# Predictions of a model fitted to DFT for real and hypothetical materials

interface between SrPt and a-HfO2
functional: ML-DFT-r2SCAN
remark: a learned potential made the glass
ideal work of separation with unrelaxed surfaces: 2.12 J m-2

interface between Ti3Ir and a-ZrO2
functional: ML-DFT-r2SCAN
remark: a learned potential made the glass
ideal work of separation with unrelaxed surfaces: 4.19 J m-2

interface between crystalline Be3Ba and a-SiO2
functional: ML-DFT-r2SCAN
remark: a learned potential made the glass
ideal work of separation with unrelaxed surfaces: 2.43 J m-2

interface between crystalline NbAlN2 and a-ZrO2
functional: ML-DFT-r2SCAN
remark: a learned potential made the glass
ideal work of separation with unrelaxed surfaces: 3.12 J m-2

interface between Ru3Tl and a-HfSiO4
functional: ML-DFT-r2SCAN
remark: a learned potential made the glass
ideal work of separation with unrelaxed surfaces: 0.35 J m-2

interface between crystalline WNb and a-HfSiO4, interfacial oxygen 7 nm⁻²
functional: ML-DFT-r2SCAN
remark: a learned potential made the glass
ideal work of separation with unrelaxed surfaces: 1.49 J m-2

interface between Ti3Pd and a-HfO2
functional: ML-DFT-r2SCAN
remark: a learned potential made the glass
ideal work of separation with unrelaxed surfaces: 3.66 J m-2

interface between Fe3Mo and a-ZrO2, interfacial oxygen 4.5 nm⁻²
functional: ML-DFT-r2SCAN
remark: a learned potential made the glass
ideal work of separation with unrelaxed surfaces: 2.88 J m-2